ML estimates for materials that may not exist (not first-principles results):

hexagonal Tb3FeAlS7 (No. 173) by ML-r2SCAN (remark: without LO-TO splitting) -> highest-frequency Γ mode without LO–TO splitting 483 cm⁻¹
monoclinic SrSc2S4 (No. 11) by ML-r2SCAN+rVV10 (remark: without LO-TO splitting) -> highest-frequency Γ mode without LO–TO splitting 371 cm⁻¹